Estimated by a model fitted to DFT

ML-hybrid DFT (HSE06) run on 4H-carborundum, gallium–tellurium defect pair (Ga_C–Te_C) (remark: shallow levels aren't counted) finished: transition level (+/−) below Ec = 0.41 eV
surrogate hybrid DFT (HSE06) run on alpha-aluminum(III) oxide, lithium–nitrogen defect pair (Li_Al–N_i) (remark: shallow levels aren't counted) finished: acceptor level (0/−) below Ec = 5.45 eV